# Output of a DFT surrogate for possibly hypothetical materials

When tetragonal MoPtTa₆ in I4/mmm, no. 139 is calculated with ML-r2SCAN meta-GGA, the shear modulus is 97 GPa.